Estimates, from a fitted model

Recall: the ML-estimated bulk modulus of Zr0.2Sc0.8Cl3.5 (space group Pm-3m, cubic) is 20 GPa.
# ML-estimated band gap of Cs2Sn(GeSe3)2: 2.05 electron-volts
Ge2Sb2O7 datasheet
ML-estimated thermal conductivity κ (typ.): 1.80 W/mK
Recall: the ML-estimated highest phonon frequency of Cs2CrSe4 is 370 cm⁻¹.